Surrogate-model predictions

Calculations on tetragonal Hf$_2$Ge (101) with a delafossite PtCoO$_2$ (0001) overlayer with estimated r²SCAN+rVV10 yield a work of separation of 5.75 J/m².
Calculations on Cmcm ZrSi2(010) on Pm-3m LuMg(111) with estimated r²SCAN+rVV10 yield a work of separation of 3.23 J/m².
Calculations on hexagonal WS$_2$ (0001) with an orthorhombic CaCl$_2$ (010) overlayer with estimated r²SCAN+rVV10 yield a work of separation of 0.15 J/m².
Calculations on cubic MgPd (100) with a tetragonal V$_3$B$_2$ (110) overlayer with estimated r²SCAN+rVV10 yield a work of separation of 4.09 J/m².